orthorhombic Sc<sub>6</sub>Ir<sub>5</sub>Al (space group Immm) was studied in ML-DFT-r2SCAN, where its estimated bandgap equals 0.0 eV.
A neutral missing O atom (v<sub>O</sub>) in tetragonal Nd<sub>4</sub>Si<sub>2</sub>O<sub>7</sub>Te<sub>2</sub>Se (space group I4<sub>1</sub>/amd) (O-rich) was studied in ML-DFT-r2SCAN, where its E<sub>form</sub> equals 5.9 eV.
Within ML-DFT-r2SCAN, a (01-12) slab of rhombohedral MoSi<sub>12</sub>As<sub>6</sub> (space group R-3) is found to have an energy of adsorption of H<sub>2</sub>O (r²SCAN meta-GGA) of -0.6 eV.
Within ML-DFT-r2SCAN, Hf3Mn2NbAs3Os3 (space group P31m) is found to have an elastic shear modulus of 86 GPa.
Within ML-HSE06 + spin-orbit coupling, the In<sub>0.3125</sub>Ga<sub>0.6875</sub>P<sub>0.5625</sub>Sb<sub>0.4375</sub>/MgSe<sub>0.5625</sub>S<sub>0.4375</sub> heterojunction (substrate: GaAs(001)) (remark: this method failed a lab check) is found to have a valence band offset of In<sub>0.3125</sub>Ga<sub>0.6875</sub>P<sub>0.5625</sub>Sb<sub>0.4375</sub> with respect to MgS<sub>0.4375</sub>Se<sub>0.5625</sub> of 2.4 eV.
Within ML-r²SCAN with HSE06 band edges, the GaAs(110)/Nb<sub>4</sub>N<sub>5</sub> interface (remark: this method failed a lab check) is found to have a φ<sub>Bn</sub> of 0.7 eV.
orthorhombic Zr<sub>2</sub>Al<sub>3</sub>Tl<sub>9</sub>FeNi<sub>3</sub> (space group Cmc2<sub>1</sub>) was studied in ML-DFT-r2SCAN, where its ΔE<sub>f</sub> equals -0.1 eV atom⁻¹.
Within ML-r²SCAN+rVV10, a-Ge<sub>25</sub>Te<sub>48</sub>S<sub>27</sub> (at.%) (remark: a learned potential made the glass) is found to have an energy of formation of -0.1 eV atom⁻¹.
the CdS(000-1)/ReSi interface was studied in ML-DFT-r2SCAN, where its interface energy per unit area equals 1.4 J/m^2.
orthorhombic Sr<sub>4</sub>Mg<sub>7</sub>Al<sub>4</sub>Zn<sub>3</sub>Pt<sub>3</sub> (space group Amm2) was studied in ML-DFT-r2SCAN, where its ΔE<sub>f</sub> equals -0.5 eV atom⁻¹.
Within ML-DFT-r2SCAN, the crystalline Mo<sub>3</sub>WN<sub>4</sub>/a-Al<sub>2</sub>O<sub>3</sub> interface (remark: a learned potential made the glass) is found to have a work of separation W<sub>sep</sub> without relaxation of 1.7 J/m^2.
a-Ag<sub>18</sub>Ge<sub>19</sub>S<sub>63</sub> (at.%) was studied in ML-r²SCAN+rVV10 (remark: a learned potential made the glass), where its energy of formation equals -0.1 eV atom⁻¹.
GeSe(001)/AlInN<sub>2</sub>(010) [wurtzite (10-10)], lattice match 2 was studied in ML-r²SCAN+rVV10 with HSE06 band edges, where its valence band offset of GeSe with respect to AlInN<sub>2</sub> equals 1.5 eV.
Within ML-r²SCAN+rVV10 with HSE06 band edges, Ag(111) on YF3(111) (β-YF3 structure) is found to have a φ<sub>Bn</sub> of 4.3 eV.
Within ML-r²SCAN+rVV10, orthorhombic Cu<sub>2</sub>HgGeS<sub>4</sub> (space group Pmn2<sub>1</sub>) is found to have an elastic shear modulus of 29 GPa.
Within ML-DFT-r2SCAN, monoclinic LaBe<sub>3</sub>AlGa<sub>3</sub>N<sub>7</sub> (space group Pm) is found to have a bulk modulus K of 177 GPa.
Within ML-DFT-r2SCAN, a (100) slab of monoclinic RuWO<sub>4</sub>N (space group C2) is found to have a surface energy σ of 0.8 J/m^2.
Within ML-r²SCAN+rVV10, a-In<sub>2</sub>O<sub>3</sub>–SiO<sub>2</sub> (50.4 mol% In<sub>2</sub>O<sub>3</sub>, 49.6 mol% SiO<sub>2</sub>) (remark: a learned potential made the glass) is found to have a mass density of 5.4 g/cm^3.
amorphous Ta19Se44Te37 was studied in ML-r²SCAN with HSE06's shift (remark: a learned potential made the glass; this method failed a lab check), where its estimated Tauc gap equals 1.1 eV.
the InSb/In<sub>0.5625</sub>Al<sub>0.4375</sub>As<sub>0.4375</sub>Sb<sub>0.5625</sub> heterojunction (substrate: Al<sub>0.9375</sub>Ga<sub>0.0625</sub>As(110)) was studied in ML-HSE06 + spin-orbit coupling (remark: this method failed a lab check), where its conduction band offset of In<sub>0.5625</sub>Al<sub>0.4375</sub>As<sub>0.4375</sub>Sb<sub>0.5625</sub> with respect to InSb equals 0.4 eV.
A (401) slab of monoclinic ZrNbSe<sub>4</sub> (space group C2/m) was studied in ML-r²SCAN+rVV10, where its vacuum work function equals 5.1 eV.
W on Ta's site in CsTaB2O6 (space group Pmn21) was studied in ML-DFT-HSE06 (remark: further charges may be stable), where its (+/0) donor level above the valence band equals 3.8 eV.
Within ML-r²SCAN+rVV10, without spin-orbit coupling, averaged at 300 K, over all directions, orthorhombic SmSeO<sub>3</sub> (space group Pnma) is found to have an average hole effective mass of 2.2 m₀.
A missing O atom (v<sub>O</sub>) in orthorhombic GdAgTi<sub>2</sub>O<sub>6</sub> (space group Pmc2<sub>1</sub>) was studied in ML-DFT-HSE06 (remark: further charges may be stable), where its (0/-) acceptor level above the valence band equals 3.2 eV.
An Er-on-Na antisite defect (Er<sub>Na</sub>) in cubic Tl<sub>2</sub>NaErCl<sub>6</sub> (space group Fm-3m) was studied in ML-r²SCAN+rVV10 with HSE06 band edges (remark: further charges may be stable; 4f levels left out), where its (0/-) acceptor level above the valence band equals 5.0 eV.
Within ML-r²SCAN with HSE06 band edges, the O-terminated diamond(111)/Zr<sub>2</sub>Rh interface (remark: this method failed a lab check) is found to have a φ<sub>Bn</sub> of 3.8 eV.
ScB<sub>12</sub>(100)/ScAl<sub>3</sub>N<sub>4</sub>(010) [wurtzite (11-20)] was studied in ML-r²SCAN+rVV10 (remark: this method failed a lab check), where its interfacial work of separation equals 3.1 J/m^2.
Within an ML model of a dielectric-dependent hybrid + spin-orbit coupling, the Ca<sub>0.5</sub>Ba<sub>0.5</sub>GeO<sub>3</sub>/CaZrO<sub>3</sub> heterojunction (substrate: SrTiO<sub>3</sub>(001)) (remark: this method failed a lab check) is found to have a valence band offset of Ba<sub>0.5</sub>Ca<sub>0.5</sub>GeO<sub>3</sub> with respect to CaZrO<sub>3</sub> of 0.3 eV.
Within ML-DFT-r2SCAN, the crystalline Ir<sub>3</sub>Ni/a-HfO<sub>2</sub> interface, with 2 interfacial O atoms per nm² (remark: a learned potential made the glass; this method failed a lab check) is found to have an effective work function of 5.2 eV.
Within ML-DFT-r2SCAN, rhombohedral NaLiTa<sub>4</sub>CoCuO<sub>12</sub> (space group R3) is found to have a bulk modulus K of 178 GPa.
triclinic MnTiGeO5 (space group P-1) was studied in ML-r²SCAN+U (remark: without LO-TO splitting), where its highest-frequency Γ mode without LO–TO splitting equals 866 cm-1.
Within ML-r²SCAN with HSE06 band edges, the Ga<sub>2</sub>AsP(001)/VNi<sub>3</sub> interface (remark: this method failed a lab check) is found to have a φ<sub>Bn</sub> of 1.1 eV.